# Estimates from a network trained on simulations for real and hypothetical materials (not first-principles results)

Calculations on rhombohedral Ba2CaPbSe4 (R-3m) with ML-r2SCAN and r2SCAN+rVV10 yield an ionic dielectric constant of 18.2.